Estimated by a model fitted to DFT

wurtzite beryllia (#186), missing Be atom neighboring S substituting for O by ML-predicted DFT-HSE06 -> binding energy (positive if they attract) (S_O(+2) + v_Be(+1) → S_O–v_Be(+3)) 4.78 eV
cubic Sc2O3 (Ia-3), Be on Sc's site next to a vacancy of O by ML-DFT-HSE06 -> binding energy (positive if they attract) (Be_Sc(-1) + v_O(0) → Be_Sc–v_O(-1)) 0.23 eV
wurtzite zinc(II) oxide, Ti$_{i}$ diffusion, charge state +3 by ML-predicted DFT-r2SCAN -> migration barrier 1.15 eV
theta-aluminum oxide (#12), Y substituting for Al neighboring P substituting for O by ML-estimated DFT-HSE06 (remark: shallow levels aren't counted) -> transition level above valence band (+5/+4) 0.23 eV
4H-SiC (P63mc), vacancy of C next to interstitial Li by estimated DFT-HSE06 -> binding energy (positive if they attract) (v_C(+2) + Li_i(+1) → v_C–Li_i(+3)) -0.09 eV
alpha-quartz silicon dioxide, interstitial K neighboring a missing O atom by ML-DFT-HSE06 (remark: shallow levels aren't counted) -> transition level below conduction band (0/-1) 1.39 eV
m-hafnia, Te substituting for O neighboring La substituting for Hf by estimated DFT-HSE06 (remark: shallow levels aren't counted) -> transition level above valence band (-1/-3) 5.59 eV
ordered crystalline IGZO, P$_{i}$ diffusion, charge state +3 by ML-DFT-HSE06 -> migration barrier 1.73 eV
bixbyite indium(III) oxide (#206), missing In atom neighboring Na substituting for In by surrogate DFT-HSE06 (remark: shallow levels aren't counted) -> transition level above valence band (+2/+1) 0.18 eV
fluorite-type calcium fluoride, Ca-vacancy-assisted migration of Ca-site Ta, charge state +1 by surrogate DFT-r2SCAN -> migration barrier 3.04 eV
β-Si3N4 (P63/m), Zr on Si's site next to interstitial Na by ML-DFT-HSE06 -> binding energy (positive if they attract) (Fermi level at mid-gap) 0.25 eV
rutile germania, Sb$_{i}$ diffusion, charge state +5 by ML-estimated DFT-HSE06 -> migration barrier 1.92 eV
zircon-type hafnium orthosilicate, Ta substituting for Hf neighboring Mo substituting for Hf by ML-predicted DFT-HSE06 -> binding energy (positive if they attract) (between neutral defects) 0.35 eV
wurtzite gallium(III) nitride (#186), interstitial Fe neighboring Zn substituting for Ga by ML-DFT-HSE06 (remark: shallow levels aren't counted) -> transition level above valence band (+2/+1) 0.43 eV
wurtzite AlN (P63mc), B on Al's site next to O on N's site by surrogate DFT-HSE06 -> binding energy (positive if they attract) (B_Al(0) + O_N(+1) → B_Al–O_N(+1)) 0.73 eV
cubic yttria, Na substituting for Y neighboring Cl substituting for O by ML-predicted DFT-HSE06 -> binding energy (positive if they attract) (between neutral defects) 5.5 eV